Predictions of a model fitted to DFT

When cubic GaSb (100) on rhombohedral ZnPdF6 (01-12) is calculated with ML-r2SCAN+rVV10 with HSE06 band edges, the valence offset (film less substrate) is 3.30 eV.

We ran ML-r2SCAN and r2SCAN+rVV10 on magnesium tin antimonide (MgSnSb2) (I-42d, No. 122) and found that its electronic permittivity is 11.9.

When glassy Si0.85Te0.07Y0.08Ox is calculated with ML-r2SCAN+rVV10 (remark: a learned potential made the glass), the Young's modulus is 63 GPa.

When the ZrGa–3C-SiC (110) interface is calculated with ML-r2SCAN, the interface energy is 1.99 J/m².

When rhombohedral TlErS2 (0001) on C54 RuAl2 (101) is calculated with ML-r2SCAN+rVV10 with HSE06 band edges (remark: 4f levels left out), the valence offset (film less substrate) is -0.65 eV.

When francium palladium selenide (Fr2Pd3Se4) (Fmmm, No. 69) is calculated with ML-HSE06, the predicted band gap is 1.83 eV.

We ran ML-r2SCAN with HSE06's shift on glassy Hf0.45Nb0.24Zr0.15Ti0.16Ox (remark: a learned potential made the glass; this method failed a lab check) and found that its predicted Tauc gap is 4.27 eV.

We ran ML-r2SCAN+rVV10 on C12H7NO3 (P-1, No. 2) (at 300 K) and found that its isotopically pure lattice thermal conductivity is 1.96 W/(m K).

We ran ML-r2SCAN+U on TiCF7 (P1, No. 1) (at 300 K) and found that its isotopically pure lattice thermal conductivity is 0.94 W/(m K).

When NbAu4 intermetallic (Immm, No. 71) is calculated with ML-r2SCAN, the formation energy is -0.07 eV per atom.

We ran ML-r2SCAN+rVV10 on glassy Te0.4Ge0.31In0.29 (remark: a learned potential made the glass) and found that its Young's modulus is 34.8 GPa.

We ran ML-r2SCAN+rVV10 on Ca2Tb3ScTe12P2 (R-3m) (remark: without LO-TO splitting) and found that its highest zone-center phonon is 334 cm⁻¹.

We ran ML-HSE06 on F on O's site in Nb2Ti2O9 (Cc) (remark: further charges may be stable) and found that its transition level above valence band (+1/0) is 3.68 eV.

When the (111) face of yttrium copper silicide (Y3Cu4Si4) (Pmmn, No. 59) is calculated with ML-PBEsol, the work function is 3.78 eV.

We ran an ML model of a learned potential on glassy Se0.4Ge0.32S0.22Ga0.06 and found that its density is 3.98 g/cm³.

We ran ML-r2SCAN on ordered BeSiAs1.5P0.5 (P1, No. 1) (at 300 K) and found that its isotopically pure lattice thermal conductivity is 86 W/(m K).